Q: What does ML-r2SCAN give for amorphous SiO2/HfO2 with a mixed-oxide dipole layer (75% Nb, 25% Hg) (remark: a learned potential made the glass; this method failed a lab check; the HfO2 is largely crystalline)?
A: The shift in threshold voltage is -0.48 V.